Predictions of a model fitted to DFT for known or invented materials (not first-principles results)

HfCoGa5 [No. 123] / ML-DFT-r2SCAN / real part of the dielectric function at 633 nm 5.9